{"compound": "TiS on AlGaSb2(001)", "method": "ML-DFT-r2SCAN", "interface energy [J/m²]": 0.8}
{"compound": "CoAl on a BeTe(001) substrate", "method": "ML-DFT-r2SCAN", "interface energy [J/m²]": 1.4}
{"compound": "ScB₁₂ on a 6H-SiC(0001) substrate", "method": "ML-DFT-r2SCAN", "interface energy [J/m²]": 1.4}
{"compound": "Pt₅Ga₃ on a Si(111) substrate, with Cl segregation", "method": "ML-DFT-r2SCAN", "interface energy [J/m²]": -0.3}